formula	symmetry	case	theory	remark	result
LiTlS$_{2}$	No. 122	Li$_{S}$ defect	ML-r2SCAN with HSE06 band edges	further charges may be stable	acceptor level (-1/0) above E$_{v}$ 1.80 eV
Ge$_{39}$Si$_{49}$S$_{12}$ glass	-	-	ML-r2SCAN with HSE06's shift	a learned potential made the glass; this method failed a lab check	estimated E$_{Tauc}$ 0.95 eV
Fe$_{3}$Cr in contact with a-Al$_{2}$O$_{3}$	-	-	ML-r2SCAN	a learned potential made the glass	unrelaxed W$_{ad}$ 2.13 J/m^2
La$_{2}$MgTe	No. 166	-	ML-r2SCAN+rVV10	-	modulus of rigidity 19.6 GPa